# Output of a DFT surrogate for possibly hypothetical materials (not simulated directly)

At the ML-r²SCAN level, Mn<sub>5</sub>Ni<sub>8</sub>Sn<sub>3</sub> in R-3m shows a predicted band-gap energy of 0.00 eV.
According to ML-r2SCAN+rVV10, C<sub>6</sub>H<sub>13</sub>NO<sub>3</sub> in P-1 has a hole eff. mass of 9.5 m_0.
At the ML-r²SCAN level, Ca<sub>3</sub>HgO<sub>4</sub> in Pmn2<sub>1</sub> shows an electronic dielectric constant of 3.85.
At the ML-r2SCAN+rVV10 level, C<sub>12</sub>H<sub>9</sub>ClGeN<sub>8</sub> in P-1 shows a predicted band-gap energy of 2.79 eV.